{"compound": "amorphous SiO2/HfO2 interface modified by an oxide layer of 50 at.% Sm and 50 at.% Pr on a cation basis", "method": "ML-r²SCAN", "remark": "a learned potential made the glass; this method failed a lab check; the HfO2 is largely crystalline", "threshold voltage shift [V]": -0.56}